pretty sure the ML-estimated CTE of the Ce-Rh-Sn compound Ce2RhSn6 is 15.2 ×10⁻⁶ K⁻¹
-- ML-estimated band gap of Ba2HfTe2S2 is 1.20 eV
Answer: the room-temperature ML-estimated fundamental band gap of Ba3SrS4 is 3.76 electron volts.
Keep in mind that the ML-estimated mean atomic volume of Ba4BeGa4GeSe13 is 27.7 Å³.